Within ML-r2SCAN, Li9Ag6P5Se20 (P2_1/c, #14) is found to have a low-frequency dielectric constant of 10.4. La2CuGaS5 (Cmc2_1, #36) was studied in ML-r2SCAN and r2SCAN+rVV10, where its low-frequency dielectric constant equals 18.1. Within ML-r2SCAN and r2SCAN+rVV10, NaI·2H2O (P2_1/c, #14) is found to have a low-frequency dielectric constant of 4.95. Within ML-r2SCAN, Na2Si2O5 (Pbcm, #57) is found to have a low-frequency dielectric constant of 5.04. Within ML-r2SCAN, CaCd2(PO4)2 (P-1) is found to have a low-frequency dielectric constant of 9.6. elpasolite Cs2NaTbF6 was studied in ML-r2SCAN and r2SCAN+rVV10, where its low-frequency dielectric constant equals 7.4. Cs2SbF5 (Cmcm, #63) was studied in ML-r2SCAN, where its low-frequency dielectric constant equals 7.5. SrSc2Te4 (Pnma, #62) was studied in ML-r2SCAN and r2SCAN+rVV10, where its low-frequency dielectric constant equals 18.7.